| crystal | symmetry | theory | remark | result |
|---|---|---|---|---|
| amorphous Ge25As17In21Se37 | - | ML-r²SCAN with HSE06's shift | a learned potential made the glass; this method failed a lab check | predicted optical band gap (Tauc) 0.64 eV |
| trigonal InTi3O6 | P-31m, trigonal | ML-r2SCAN | - | compression modulus 57 GPa |